ML-r2SCAN gives CrCuBe₄ (F4̄3m) a R(650 nm) of 53.1 %.
ML-r2SCAN+rVV10 predicts that Sr₆Y₁₀In₃Bi₃Sb₉ (P4/mmm) has a R(650 nm) of 36.5 %.
ML-r2SCAN gives Ti6Re2Bi2Pd6F (R3m) a R(650 nm) of 54.0 %.
ML-r2SCAN predicts that La₂TaSi (P2₁/m) has a R(650 nm) of 54.7 %.
ML-r2SCAN predicts that Mn₂Pd₅In (P4/mmm) has a R(650 nm) of 61.2 %.
ML-r2SCAN predicts that Mg2Ni2Al3 (C2/m) has a R(650 nm) of 55.7 %.
ML-r2SCAN gives Ti₄CO (Pnc2) a R(650 nm) of 51.1 %.
ML-r2SCAN predicts that Gd3Y2Ga7Co (Imm2) has a R(650 nm) of 51.3 %.